# Approximate values from a learned model for known or invented materials

ML-r2SCAN meta-GGA predicts that CaNi$_{2}$SiP [I4mm] has a R(650 nm) of 43.8 %.
ML-r2SCAN meta-GGA predicts that V5Mo5Cr2 [C2/m] has a R(650 nm) of 60.7 %.
ML-r2SCAN meta-GGA predicts that Al$_{7}$Fe$_{3}$Co$_{2}$Si$_{21}$ [P$\bar{6}$] has a R(650 nm) of 51.7 %.
ML-r2SCAN meta-GGA gives Y$_{4}$PdGe$_{3}$ [Pmm2] a R(650 nm) of 46.6 %.
ML-r2SCAN+rVV10 predicts that Sr$_{2}$IrAuP$_{2}$ [P$\bar{6}$m2] has a R(650 nm) of 43.9 %.
ML-r2SCAN+rVV10 gives HfP$_{2}$ [P2$_{1}$/m] a R(650 nm) of 46.0 %.
ML-r2SCAN meta-GGA predicts that La$_{6}$AlPt [Cmmm] has a R(650 nm) of 67.5 %.
ML-r2SCAN meta-GGA gives BaScPd$_{4}$ [F$\bar{4}$3m] a R(650 nm) of 56.3 %.